We used a machine-learned model to estimate what the named method would give for every value below; these are not calculations or measurements. Some random noise has been added.

In the case of substitutional N on the Si site at the interface between a-Ga₀.₉Al₀.₁O₁.₅ and Si(100) (remark: an idealized interface; a learned potential made the glass), the bulk-to-interface transfer energy (dopant energy at the best interface site minus that in the semiconductor) from ML-r²SCAN is -1.7 eV.
For a system consisting of the Au(111)/YVO₄(100) stack with C at an areal density of 9.0 nm^-2 between the layers (remark: not checked against measurements), the ML-r²SCAN separation energy per unit area (after relaxation, impurity kept on the side that minimizes the energy) is about 0.1 J/m2.
System: Cl on Ge's site next to interstitial Cr in diamond-cubic Ge (Fd-3m); functional: ML-HSE; complex binding energy for neutral pair from neutral constituents (positive means attraction): 1.9 eV.
Going by ML-r²SCAN, the energy of segregation (dopant at the optimal interface site minus dopant in the semiconductor) for one O atom in an interstitial position at the interface that Si(100) forms with ErAs (remark: an idealized interface) should be -1.5 eV.
This section concerns Ba(110) deposited over 3/4 ML of C on Ta₂Si(112) (remark: not checked against measurements), whose relaxed work of separation (impurity left on the energetically preferred surface) in ML-r²SCAN is 2.1 J/m2.
According to ML-r2SCAN+rVV10, the work of separation after relaxation for the Ag(001)/Ti-terminated Ti₅Si₃(0001) boundary decorated with an amount of H equivalent to 2/3 ML (remark: this method has passed no lab check, and failed one on pairs that react) equals 1.8 J/m2.
The table lists the ML-HSE pairing energy (neutral defects, energy cost of separating the pair) for interstitial B next to interstitial Hf in 4H-SiC (P63mc) as about 2.1 eV.
The value we adopt for the ML-r²SCAN segregation energy (final minus initial energy as the dopant leaves the semiconductor interior for the best interface site) of Ga at a site normally held by Si at an interface site in the PtGe₂ (CaCl2 type)/Si(100) stack (remark: an idealized interface) is -1.1 eV.
The ML-r²SCAN relaxed separation work (lower of the values for leaving the impurity on the film or on the substrate) for an interface holding Mn at an areal density of 10.0 nm^-2 between Cr(110) and N-terminated ε-TaN-structured TaN(112̄1) (remark: not checked against measurements) is 4.47 J/m2.
The value we adopt for the ML-HSE neutral-interstitial binding energy of the defect in diamond cubic Si (Fd-3m) made by adding the Au_i defect to a vacant site bordered by three P in substitutional positions is about 4.4 eV.
The ML-HSE functional places the binding energy (neutral defects, energy released on pairing) for the P$_{\mathrm{Ge}}$–N$_{\mathrm{Ge}}$ center in α-germanium at about 1.2 eV.
Question: For platinum replacing silicon adjacent to a titanium interstitial defect in 4H-silicon carbide, what is the pairing energy (positive if bound) for neutral pair from neutral constituents in ML-HSE? Answer: 4.48 eV.
Question: For the (H_{Ge} + Fe_{Si}) complex in zinc-blende SiGe (an ordered alloy), what is the binding energy of the complex (> 0 is attractive) for neutral defects in ML-HSE? Answer: 2.0 eV.
